Approximate values: calculated results with some random noise added.

We report the approximate HSE06 binding energy (positive if they attract) (between neutral defects) for the In–In complex (In_Zn–In_Zn) in wurtzite ZnO as about -0.41 eV.
Applied to the F–H complex (F_O–Hᵢ) in hafnon (HfSiO₄), approximate PBE0 gives the binding energy (positive if they attract) (F_O(+1) + H_i(+1) → F_O–H_i(+2)) as -0.5 eV.
Turning to the N–Si complex (N_As–Si_Ga) in cubic GaAs, the approximate HSE06 binding energy (positive if they attract) (between neutral defects) amounts to about -0.08 eV.
In this work, the segregation energy (from the interior of Ge) for Se in place of Ge or Si at the interface of Ge on Si(110) (1.59×10¹⁴ per cm²) at the approximate HSE06 level is 0.07 eV.
Within approximate HSE06 + spin-orbit coupling, the electron barrier from the first layer into the second for the junction between In₀.₃₇₅Al₀.₃₁₂₅Ga₀.₃₁₂₅As and In₀.₆₈₇₅Al₀.₃₁₂₅As₀.₆₈₇₅P₀.₃₁₂₅ on InP(001) comes to about -0.02 eV.
We consider the Cu–H complex (Cu_Zn–Hᵢ) in B4 ZnO, for which the approximate HSE06 binding energy (positive if they attract) (between neutral defects) is about 0.98 eV.
Approximate r²SCAN with HSE06 band edges puts the hole barrier for ScCu on 6H-SiC(000-1) (remark: this method failed its lab check) at about 2.16 eV.
Property: migration barrier (in all three dimensions); system: diffusion of interstitial Zn in diamond-cubic Ge (charge state 0) (remark: At the lowest form or the saddle a carrier is only weakly bound, and spreads over much of the supercell); approximate HSE06 value: 1.13 eV.
For the oxygen interstitial defect at the interface formed by Si₀.₅Ge₀.₅ on the (110) face of silicon (1.19×10¹⁴ per cm²) (remark: the alloy is an ordered stand-in), the energy relative to the main interface site (as an interstitial, in the interior of Si0.5Ge0.5) expected from approximate r²SCAN is about 0.00 eV.
With exchange and correlation described by approximate r²SCAN, the upper bound on the migration barrier (in all three dimensions) for the S–vacancy pair moving on the O sublattice in polar orthorhombic HfO₂ (charge state 0) (remark: At the highest saddle the closed shell isn't the lowest electronic state) is 2.6 eV.
At the approximate r²SCAN level, the segregation energy per defect for a (10-13) grain boundary in Ru, second form, with S for its roomy atom and S for its tight atom is -1.81 eV.
